Estimated by a model fitted to DFT

crystal  theory  work per unit area to separate the interface into two free surfaces [J/m²]
NaBr(110) with a CuInSe2(110) overlayer  ML-r²SCAN+rVV10  0.56
Pm-3m Ti3AlN(110) on Im-3m Mo(100)  ML-r²SCAN+rVV10  4.86